Machine-learning estimates, not calculations

Sn on Si's site next to interstitial O in 3C-SiC (F-43m) was studied in ML-HSE06, where its complex binding energy ((Sn_Si–O_i)^+ formed from Sn_Si^0 + O_i^+, > 0 is attractive) equals -0.21 eV.

Diffusion of the Zn_N-V_N complex in titanium nitride was studied in ML-estimated r2SCAN, where its migration barrier equals 3.37 eV.

Ag on W's site next to Re on W's site in 2H-WSe2 (P63/mmc) was studied in surrogate HSE06 (remark: shallow levels aren't counted), where its charge-state transition level (+/0) referenced to the VBM equals 0.12 eV.

Within ML-predicted HSE06, a Sc–Y defect pair (Sc_Ga–Y_In) in IGZO (P2/m) (alloy with ordered site occupancy) is found to have a complex binding energy (EF = Ev + Eg/2, > 0 is attractive) of 0.05 eV.

A C–Te defect pair (C_Ge–Te_Ge) in germanium was studied in surrogate HSE06, where its complex binding energy (EF = Ev + Eg/2, > 0 is attractive) equals -0.21 eV.

Within ML-predicted HSE06, a N–vacancy defect pair (N_O–V_O) in ferroelectric orthorhombic hafnium oxide is found to have a complex binding energy ((N_O–V_O)^0 formed from N_O^- + V_O^+, > 0 is attractive) of 0.42 eV.

Diffusion of the Zn_C-V_C complex in rock-salt tantalum carbide was studied in surrogate r2SCAN, where its migration barrier equals 4.21 eV.

Within surrogate r2SCAN, Hf migration by the interstitial mechanism in ZnTe (F-43m) (zinc-blende, charge 0) is found to have a migration barrier of 1.42 eV.